Estimated by a model fitted to DFT

ML-estimated r2SCAN+rVV10 run on Pm-3m ScPd3(111) on Pm-3m TmIn3(111) finished: interfacial work of separation = 2.73 J/m^2